{"formula": "Fm-3m Rh2P(110) on F-43m ZnSe(110)", "xc": "ML-r2SCAN+rVV10 with HSE06 band edges", "remark": "this method failed a lab check", "electron barrier [eV]": 0.9}
{"formula": "monoclinic Co2Rh2C", "sg": "No. 5", "xc": "ML-PBEsol", "phonon-limited resistivity at 300 K [μΩ cm]": 43}
{"formula": "Ti3Au/a-HfSiO4 gate stack, with 4.5 interfacial O atoms per nm²", "xc": "ML-r2SCAN", "remark": "a learned potential made the glass; this method failed a lab check", "effective work function [eV]": 4.1}
{"formula": "trigonal Na2SnN2", "sg": "No. 164", "case": "(0001) surface plane", "xc": "ML-r2SCAN", "ionization energy [eV]": 1.8}
{"formula": "orthorhombic Ca3WO5", "sg": "No. 47", "xc": "ML-r2SCAN+U", "energy of formation [eV/atom]": -2.8}
{"formula": "rhombohedral Ti3Cd2SeF14", "sg": "No. 146", "xc": "ML-r2SCAN", "mean electron mass [m_e]": 21}
{"formula": "orthorhombic zirconium trisulphide (ZrS3)", "sg": "No. 63", "case": "F-for-S substitution", "xc": "ML-HSE06", "remark": "further charges may be stable", "transition level above valence band (0/-1) [eV]": 1.6}
{"formula": "orthorhombic Ca3BiSb", "sg": "No. 59", "xc": "ML-r2SCAN+rVV10", "hole mass [m_e]": 0.4}
{"formula": "ZnAlON", "sg": "Pmc21", "case": "Mg on Al's site", "xc": "ML-HSE06", "remark": "further charges may be stable", "transition level above valence band (0/-1) [eV]": 0.8}
{"formula": "monoclinic Hf6NbCN4", "sg": "No. 12", "case": "(111) surface plane", "xc": "ML-r2SCAN", "work function [eV]": 3.1}
{"formula": "amorphous aluminum sodium oxide (Al0.64Na0.36O1.14)", "xc": "ML-r2SCAN", "remark": "a learned potential made the glass", "static dielectric constant": 7.5}
{"formula": "tetragonal Sr2SnAl2O7", "sg": "No. 99", "case": "(110) surface plane, from the bulk band edges", "xc": "ML-r2SCAN+U", "ionization energy [eV]": 6.5}
{"formula": "monoclinic LiUMnTlSe4", "sg": "No. 5", "xc": "ML-r2SCAN+rVV10", "mean electron mass [m_e]": 5}
{"formula": "orthorhombic V2SiO4", "sg": "No. 51", "case": "(100) surface plane, from the bulk band edges", "xc": "ML-HSE06", "ionization energy [eV]": 4.1}
{"formula": "orthorhombic EuErTa2Ni2", "sg": "No. 29", "xc": "ML-r2SCAN", "energy of formation [eV/atom]": -0.1}
{"formula": "tetragonal Ti2Cu16Ni47Pd3Ru", "sg": "No. 139", "xc": "ML-LDA", "estimated band gap [eV]": 0.0}